Crystal & Symmetry & Theory & Result \\
\hline
HfCoAl3 & Pnma & ML-DFT-r2SCAN & plasma frequency 3.07 eV \\
monoclinic Ba2Pd2Ag & No. 15 & ML-DFT-r2SCAN & plasma frequency 2.61 eV \\
rhombohedral Ca2CoZn & No. 160 & ML-r2SCAN+rVV10 & plasma frequency 3.04 eV \\
Hf2FeAl3 & R-3m & ML-DFT-r2SCAN & ħω_p (r²SCAN) 3.23 eV \\
orthorhombic Ti3Ta2Os7 & No. 71 & ML-DFT-r2SCAN & plasma frequency 3.74 eV \\
orthorhombic YRe4Si2 & No. 65 & ML-r2SCAN+rVV10, from the Fermi surface & mean plasma energy ħω_p 3.93 eV \\
La2Pt4AgTe3 & P-4m2 & ML-DFT-r2SCAN & plasma frequency 3.01 eV \\
orthorhombic Sc5PdZn6 & No. 65 & ML-DFT-r2SCAN & plasma frequency 3.54 eV \\